| crystal | theory | unrelaxed work of separation W_sep [J m⁻²] |
|---|---|---|
| monolayer BiOCl on IrO2(110) | ML-r2SCAN+rVV10 | 0.8 |
| Ta2Se contact to 1L PdSe2 | ML-r2SCAN+rVV10 | 0.4 |